Approximate values: calculated results with some random noise added.

The p-type SBH for 1L-PdSe₂ contacted by NbN(100) (remark: the sheet didn't stay whole; this method failed a lab check: a barrier's change between two contacts, against spectra), according to approximate r2SCAN+rVV10 with HSE06 band edges, is about 1.25 eV.
The value we adopt for the approximate r2SCAN with HSE06 band edges p-type SBH of HfRh deposited on In₂AsP(110) (remark: this method failed its lab check) is 1.25 eV.
Applied to a-ZrO₂ with a crystalline Ta₃Lu overlayer (remark: a learned potential made the glass; doubtful), approximate r2SCAN with HSE06 band edges gives the p-type SBH as about 4.6 eV.
Within the approximate r2SCAN with HSE06 band edges approximation, the p-type SBH for crystalline Os on amorphous HfO2 (remark: a learned potential made the glass; doubtful) takes the value about 3.65 eV.
If approximate r2SCAN with hybrid band edges is used for an a-Ba₂Ga₂O₅ gate dielectric on GaN (remark: a learned potential made the glass), the resulting ΔE_v (GaN relative to Ba₂Ga₂O₅) is about 0.62 eV.
The approximate r2SCAN with HSE06 band edges result for the p-type SBH of Rh deposited on InAlAs₂(110) (remark: this method failed a lab check: a barrier's change between two contacts on one III–V crystal; this method failed a lab check: a barrier's change between two nitrides or other such compounds on Si or Ge) is 0.62 eV.
Note that the approximate r2SCAN with hybrid band edges ΔE_v (GaN relative to Si₀.₆Hf₀.₄O₂) for an a-Si₀.₆Hf₀.₄O₂ gate dielectric on GaN (remark: a learned potential made the glass) is 2.1 eV.
Q: What is the approximate r2SCAN+rVV10 with HSE06 band edges p-type SBH for a monoclinic MoTe₂(001)/orthorhombic Sn₂S₃(001) Schottky contact (remark: this method failed a lab check: a barrier's change between two metals on one substrate)? A: 0.86 eV.
Evaluating the p-type SBH for a hexagonal TiB₂(10-12)/cubic AlSb(110) Schottky contact (remark: this method failed a lab check: a barrier's change between two metals on one substrate) with approximate r2SCAN+rVV10 with HSE06 band edges gives 0.62 eV.
Here the p-type SBH for ScIr deposited on Si(111) (remark: this method failed its lab check) is given by approximate r2SCAN with HSE06 band edges as 0.45 eV.
Based on approximate r2SCAN+rVV10 with HSE06 band edges, the p-type SBH for a cubic PdCu₃(100)/trigonal ZrS₂(0001) Schottky contact (remark: this method failed a lab check: a barrier's change between two metals on one substrate) is estimated at about 1.0 eV.
For reference, the approximate r2SCAN+rVV10 with HSE06 band edges p-type SBH for an orthorhombic Co₂Si(001)/orthorhombic MoO₃(100) Schottky contact (remark: this method failed a lab check: a barrier's change between two metals on one substrate) is about 2.68 eV.
In approximate r2SCAN with HSE06 band edges, the p-type SBH associated with a-HfO₂ with a crystalline Pt overlayer, interfacial oxygen 2 nm⁻² (remark: a learned potential made the glass; doubtful) is 1.88 eV.
The approximate r2SCAN with HSE06 band edges data give the p-type SBH for MgY deposited on Si(111) (remark: this method failed its lab check) as about 0.41 eV.
